Estimated by a model fitted to DFT

monoclinic Ga2O3, Re_{Ga}–Al_{Ga}; estimated HSE06 hybrid DFT (remark: shallow levels aren't counted); (2+/+) CTL above the VBM: 2.48 eV
wurtzite AlN, Na_{i}–Cl_{N}; ML-HSE06 hybrid DFT; E_bind for Cl_{N}^0 + Na_{i}^+ ⇌ (Cl_{N}–Na_{i})^+ (positive if bound): 0.85 eV
hexagonal BN, F_{N}–B_{N}; surrogate HSE06 hybrid DFT (remark: shallow levels aren't counted); (+/0) CTL above the VBM: 2.44 eV
HfZrO4 (Pc), Ga on O's site next to La on Zr's site, an ordered alloy; surrogate HSE06 hybrid DFT; E_bind for Ga_{O}^2- + La_{Zr}^- ⇌ (Ga_{O}–La_{Zr})^3- (positive if bound): -0.03 eV
c-Si, Na_{i}–Fe_{i}; estimated HSE06 hybrid DFT (remark: shallow levels aren't counted); (2+/+) CTL above the VBM: 0.33 eV
zinc-blende Si0.5Ge0.5, Cu_{i}–Ga_{Si}, long-range-ordered alloy; ML-predicted HSE06 hybrid DFT; E_bind for E_F at midgap (positive if bound): 0.48 eV
wurtzite ZnO, Y_{Zn}–Y_{Zn}; ML-HSE06 hybrid DFT; E_bind for E_F at the CBM (positive if bound): -0.44 eV
ZB GaAs, Li_{i}–Li_{i}; ML-estimated HSE06 hybrid DFT; E_bind for neutral pair from neutral constituents (positive if bound): -0.12 eV
diamond-cubic Ge (Fd-3m, no. 227), In_{Ge}–Be_{Ge}; ML-HSE06 hybrid DFT; E_bind for E_F at the CBM (positive if bound): -0.71 eV
wurtzite GaN (P63mc, no. 186), Sr_{Ga}–S_{N}; ML-estimated HSE06 hybrid DFT; E_bind for neutral pair from neutral constituents (positive if bound): 2.95 eV
m-HfO2, V_{Hf}–Ba_{Hf}; surrogate HSE06 hybrid DFT (remark: shallow levels aren't counted); (0/2-) CTL above the VBM: 1.79 eV
cubic Sc2O3 (Ia-3, no. 206), Ni_{i}–F_{O}; ML-HSE06 hybrid DFT (remark: shallow levels aren't counted); (+/-) CTL above the VBM: 4.97 eV
monoclinic ZrO2 (P21/c), As on Zr's site next to interstitial Ni; estimated HSE06 hybrid DFT; E_bind for As_{Zr}^- + Ni_{i}^+ ⇌ (As_{Zr}–Ni_{i})^0 (positive if bound): 1.05 eV
bixbyite In2O3, S_{O}–Ag_{In}; estimated HSE06 hybrid DFT; E_bind for Ag_{In}^+ + S_{O}^4+ ⇌ (Ag_{In}–S_{O})^5+ (positive if bound): 3.99 eV
InGaAs2 (P-4m2), Pd migration by the interstitial mechanism, ordered zinc-blende, charge +1; estimated r2SCAN meta-GGA; migration barrier: 0.23 eV
θ-Al2O3 (C2/m, no. 12), interstitial Cr diffusion, q = +1; estimated r2SCAN meta-GGA; migration barrier: 0.4 eV